Properties predicted by machine learning for possibly hypothetical materials.

We ran ML-HSE06 hybrid DFT on C8H10Mn3P8O10 (P2_1/c, No. 14) and found that its predicted E_gap is 4.44 eV.

We ran ML-HSE06 hybrid DFT on Ag3Mg2AsO6 (P6_3/mcm, No. 193) and found that its predicted E_gap is 2.23 eV.

We ran ML-HSE06 hybrid DFT on CdGa2GeSb4 (I-42m, No. 121) and found that its predicted E_gap is 0.35 eV.

We ran ML-HSE06 hybrid DFT on SnOS (C2/c, No. 15) and found that its predicted E_gap is 1.99 eV.

When Li8Sn3PbI16 (P2221) is calculated with ML-HSE06 hybrid DFT, the predicted E_gap is 2.88 eV.

We ran ML-DD-RSH-CAM with spin-orbit coupling on Ge5TeSe4 (P6422) and found that its predicted E_gap is 0.69 eV.

We ran ML-G0W0 with spin-orbit coupling on SrIn2SiP (Pnma, No. 62) and found that its predicted E_gap is 0.55 eV.

We ran ML-HSE06 hybrid DFT on C2H4N6O2 (C2/c) and found that its predicted E_gap is 3.73 eV.